Estimated by a model fitted to DFT

| compound | functional | work of separation W_sep [J/m²] |
|---|---|---|
| F-43m TaRuSb(100) on I4/mmm Sr2ZnN2(001) | ML-r2SCAN+rVV10 | 1.33 |